Estimates, from a fitted model

Columns: ML-estimated melting point [K]; ML-estimated Young's modulus [GPa]
EuSn₂Rh 1437 79
Immm Ho6Ru2In 1330 83
K2GdBr5 871 20.2
CoI₃ 564 21.3
CI₃ 358 13.8
Ag₀.₉₇Cu₀.₀₃Hg₂GaTe₄ 933 42.6
R3̄m MgTe₂As₄ 915 53
YFeSn 1582 113